Estimated by a model fitted to DFT

ML-predicted r²SCAN+rVV10 gives Pnma BaBr2(101) on C2/c Nb2O5(001) a work of separation per unit area of 0.6 J m-2. ML-predicted r²SCAN+rVV10 gives Fd-3m YPt2(100) on P6/mmm NbB2(0001) a work of separation per unit area of 4.36 J m-2. ML-predicted r²SCAN+rVV10 gives rhombohedral NaErS2(10-14) with a cubic MgSe(100) overlayer a work of separation per unit area of 1 J m-2. ML-predicted r²SCAN+rVV10 predicts that orthorhombic SrHfO3(001) with a tetragonal Sn(100) overlayer (remark: this method failed a lab check: work of separation) has a work of separation per unit area of 0.82 J m-2. ML-predicted r²SCAN+rVV10 gives cubic YMg(111) with a TiSi2(001) [Fddd] overlayer a work of separation per unit area of 2.43 J m-2. ML-predicted r²SCAN+rVV10 predicts that hexagonal Lu(0001) with an orthorhombic W2C(010) overlayer has a work of separation per unit area of 4.68 J m-2. ML-predicted r²SCAN+rVV10 gives Cmcm Fe3Al2Si4(021) on R-3m PtTe(0001) a work of separation per unit area of 1.34 J m-2. ML-predicted r²SCAN+rVV10 predicts that the Ti-terminated Ti3AlC2(0001)–Ir(001) interface (remark: this method has passed no lab check, and failed one on pairs that react) has an interface separation energy of 6.77 J m-2. ML-predicted r²SCAN+rVV10 predicts that P63/mmc Na3P(10-10) on Fd-3m C(111) has a work of separation per unit area of 1.07 J m-2. ML-predicted r²SCAN+rVV10 gives cubic TbZn(110) with a cubic NbC(100) overlayer a work of separation per unit area of 2.34 J m-2. ML-predicted r²SCAN+rVV10 gives hexagonal TiB2(10-11) with a hexagonal MoC(10-10) overlayer a work of separation per unit area of 4.3 J m-2. ML-predicted r²SCAN+rVV10 predicts that the VB(101)–AgMg(110) interface (remark: this method has passed no lab check, and failed one on pairs that react) has an interface separation energy of 2.46 J m-2. ML-predicted r²SCAN+rVV10 gives hexagonal Pt2Si3(10-10) with a tetragonal NbGa3(001) overlayer a work of separation per unit area of 2.36 J m-2. ML-predicted r²SCAN+rVV10 gives cubic ScAl3(111) with a cubic NdB6(111) overlayer a work of separation per unit area of 2.83 J m-2. ML-predicted r²SCAN+rVV10 predicts that cubic CuAu3(100) with a monoclinic CuAl(10-1) overlayer has a work of separation per unit area of 3.12 J m-2. ML-predicted r²SCAN+rVV10 predicts that cubic Rh(111) with an orthorhombic YGe3(010) overlayer has a work of separation per unit area of 4.21 J m-2.